Compound  Symmetry  Method  Shear modulus G [GPa]
Sc5ZrY2Ge2N2  #156  ML-r2SCAN  62